monoclinic VNbO$_4$ [C2/c], (110)-oriented surface, from the bulk band edges by ML-HSE06 => valence band maximum below the vacuum level 5.60 eV